# Predictions of a model fitted to DFT for real and hypothetical materials (not first-principles results)

With ML-r2SCAN+rVV10, we obtain for the (211) surface of Cs2AgGaBr6 (space group Fm-3m) a specific surface energy of 0.26 J m⁻². With ML-DFT-r2SCAN, we obtain for Rb2CeO3 (space group C2/m) a mh of 4.7 m_0. Calculations on O vacancy hopping in ZnSc2O4 (space group Pnma) (ion charge: -2, path: the easiest) with ML-HSE06 on a learned potential's paths yield a diffusion barrier of 0.67 eV. With ML-DFT-r2SCAN, we obtain for the (100) face of Ba2ZnTeO6 (space group Fm-3m) a specific surface energy of 1.14 J m⁻². With ML-DFT-r2SCAN, we obtain for In0.5Sn0.38Ga0.12O1.69 glass (remark: a learned potential made the glass) an ε(0) of 15.2. Calculations on the (100) face of PrPt2Al4 (space group P42/mnm) with ML-DFT-r2SCAN yield a work function of 3.02 eV. With ML-r2SCAN+rVV10, we obtain for Ag0.08Ge0.07Te0.85 glass (remark: a learned potential made the glass) an E of 23.4 GPa. Calculations on La2YMg3Cu30 (space group P-3) with ML-DFT-r2SCAN yield a plasma energy of 3.67 eV. Calculations on the (11-20) face of Ca2CoSi (space group R3m) with ML-DFT-r2SCAN yield a specific surface energy of 0.80 J m⁻². Calculations on the β-Al0.75In0.5Ga0.75O3/β-Al0.25In0.25Ga1.5O3 heterojunction, coherently strained to (−201)-oriented β-AlIn0.25Ga0.75O3 with an ML model of a dielectric-dependent hybrid + spin-orbit coupling (remark: this method failed a lab check) yield a band offset CBM(β-Al0.25In0.25Ga1.5O3) − CBM(β-Al0.75In0.5Ga0.75O3) of -0.08 eV. Calculations on the (110) face of HfGa2Fe (space group Cmcm) with ML-DFT-r2SCAN yield an Ead of S using r²SCAN of -2.39 eV. With an ML model of an optimally tuned hybrid, we obtain for Si4Ge2B6Au3 (space group Pmm2) an estimated band gap of 0.43 eV. Calculations on Cu8Te2SeOF6 (space group P63mc) with ML-DFT-r2SCAN yield a plasma energy of 1.31 eV. Calculations on the Hg0.5Zn0.5Se/InP heterojunction, coherently strained to (001)-oriented InAs with ML-HSE06 + spin-orbit coupling (remark: this method failed a lab check) yield a band offset VBM(Hg0.5Zn0.5Se) − VBM(InP) of -0.03 eV. Calculations on TbCoGeH2 (space group P63/mmc) with ML-DFT-PBEsol yield a bulk elastic modulus of 125 GPa. With ML-r2SCAN+rVV10 with HSE06 band edges, we obtain for 1L SnS contacted by Ni(111) (remark: this method failed a lab check) a ΦBn of 0.77 eV.